Values estimated by a neural network

| Crystal | Symmetry | Method | r2SCAN+SOC band gap [eV] |
|---|---|---|---|
| Ba4O8Sr2Zr | #140 | ML-r²SCAN + SOC | 2.8 |